Machine-learning estimates, not calculations

- tetragonal TiAl(001) on cubic HoTl(110): ML-r2SCAN+rVV10 work per unit area to separate the interface into two free surfaces 3.01 J/m2
- α2-Ti$_{3}$Al(0001) on tetragonal InGaAs$_{2}$(100) [zincblende (110)]: ML-r2SCAN+rVV10 (remark: this method failed a lab check: work of separation) work per unit area to separate the interface into two free surfaces 2.46 J/m2
- orthorhombic BaH$_{2}$(001) on rhombohedral KNdTe$_{2}$(0001): ML-r2SCAN+rVV10 work per unit area to separate the interface into two free surfaces 0.35 J/m2
- Pnma Co2Si(100) on F-43m GaN(100): ML-r2SCAN+rVV10 (remark: this method failed a lab check: work of separation) work per unit area to separate the interface into two free surfaces 3.95 J/m2
- Os(0001)/Mg-terminated KMgF$_{3}$(001): ML-r2SCAN+rVV10 (remark: this method failed a lab check: a work of adhesion's change between two substrates) reversible work per unit area to separate the interface into two free surfaces 0.59 J/m2
- hexagonal NbN(10-12) on fcc Cu(100): ML-r2SCAN+rVV10 work per unit area to separate the interface into two free surfaces 3.4 J/m2
- orthorhombic Cs$_{2}$Se$_{3}$(010) on tetragonal LaCuOS(001): ML-r2SCAN+rVV10 work per unit area to separate the interface into two free surfaces 0.94 J/m2
- cubic SrTl(110) on orthorhombic TlI(001): ML-r2SCAN+rVV10 (remark: this method failed a lab check: work of separation) work per unit area to separate the interface into two free surfaces 0.71 J/m2
- P-62m Pd2Ge(11-21) on P63/mmc Mg(10-11): ML-r2SCAN+rVV10 work per unit area to separate the interface into two free surfaces 2.32 J/m2
- cubic LaNi$_{2}$(110) on cubic Pd$_{16}$S$_{7}$(110): ML-r2SCAN+rVV10 work per unit area to separate the interface into two free surfaces 3.47 J/m2
- L10 NbIr(101) on rhombohedral Ti$_{2}$O$_{3}$(11-20): ML-r2SCAN+rVV10 work per unit area to separate the interface into two free surfaces 3.57 J/m2
- Zr(0001)/CaWO$_{4}$(112): ML-r2SCAN+rVV10 (remark: this method failed a lab check: a work of adhesion's change between two substrates) reversible work per unit area to separate the interface into two free surfaces 2.06 J/m2
- monoclinic Nb$_{6}$C$_{5}$(110) on hcp Tl(10-11): ML-r2SCAN+rVV10 work per unit area to separate the interface into two free surfaces 1.74 J/m2
- hexagonal YGa$_{2}$(0001) on rhombohedral AlF$_{3}$(0001): ML-r2SCAN+rVV10 (remark: this method failed a lab check: work of separation) work per unit area to separate the interface into two free surfaces 1.64 J/m2
- fcc Ni(100) on chalcopyrite CuInTe$_{2}$(110): ML-r2SCAN+rVV10 (remark: this method failed a lab check: work of separation) work per unit area to separate the interface into two free surfaces 1.98 J/m2
- B2 TiRe(100) on cubic antiperovskite Ca$_{3}$PN(100): ML-r2SCAN+rVV10 (remark: this method failed a lab check: work of separation) work per unit area to separate the interface into two free surfaces 2.39 J/m2
- I41/amd MoB(001) on I4/mcm W5Si3(100): ML-r2SCAN+rVV10 work per unit area to separate the interface into two free surfaces 3 J/m2
- Fe(110) on Y2Si2O7(111) (thortveitite structure): ML-r2SCAN+rVV10 (remark: this method failed a lab check: a work of adhesion's change between two substrates) reversible work per unit area to separate the interface into two free surfaces 1.1 J/m2
- I-4 ZnIn2Se4(100) on I-42d ZnSnP2(110): ML-r2SCAN+rVV10 work per unit area to separate the interface into two free surfaces 0.68 J/m2
- rhombohedral Ni$_{3}$S$_{2}$(10-11) on cubic RuS$_{2}$(100): ML-r2SCAN+rVV10 (remark: this method failed a lab check: work of separation) work per unit area to separate the interface into two free surfaces 1.76 J/m2
- tetragonal NbP(103) on fcc Ag(100): ML-r2SCAN+rVV10 work per unit area to separate the interface into two free surfaces 1.91 J/m2
- P6/mmm HfB2(11-20) on Pm-3m ThTe(100): ML-r2SCAN+rVV10 work per unit area to separate the interface into two free surfaces 3.91 J/m2
- L12 VIr$_{3}$(110) on fcc Cu(111): ML-r2SCAN+rVV10 work per unit area to separate the interface into two free surfaces 3.95 J/m2
- Pm-3m ScAl3(110) on P4/nmm BiOBr(001): ML-r2SCAN+rVV10 (remark: this method failed a lab check: work of separation) work per unit area to separate the interface into two free surfaces 0.55 J/m2